ML estimates for materials that may not exist.

C16H11BrO (Pc, monoclinic); ML-DFT (r2SCAN); c-axis electron effective mass: 5 mₑ
NbFe2Si2 (I4/mmm, tetragonal); ML-DFT (r2SCAN); ε_2^inter(2 eV): 18
NaLiSn2N2 (Cm, monoclinic); ML-r²SCAN+rVV10; C33: 91 GPa
Sc8NbGa4Rh5 (R3m, rhombohedral); ML-DFT (r2SCAN); reflectivity (650 nm): 49 %
Pt12Ti3Al (P-1); ML-DFT (r2SCAN); lowest of the three principal unscreened plasma energies: 2.3 eV
Sc2Hf2C3 (C2/m, monoclinic); ML-DFT (r2SCAN); ε_2^inter(0.5 eV): 22
TcO3Cl (Pca21, orthorhombic); ML-r²SCAN+rVV10; highest phonon frequency ω_max: 1047 cm⁻¹
MnTiVS4 (Cm, monoclinic); ML-hybrid DFT (HSE06); refractive index n: 3.4
Li4Ta2O7 (P-3m1, trigonal); ML-r²SCAN+rVV10 shifted to the HSE06 gap; index of refraction at 589 nm: 1.9
C12H12Cl4BN2 (P-1, triclinic); ML-r²SCAN+rVV10; predicted E_g^dir: 1.4 eV
Rb3K2Br5 (C2/m, monoclinic); ML-r²SCAN+SOC; linear spin-splitting coefficient for holes: 0.000 eV Å
Ba2Li2GaF12 (P-1), at 300 K; ML-DFT (r2SCAN); lattice thermal conductivity (k_L): 1.4 W/(m K)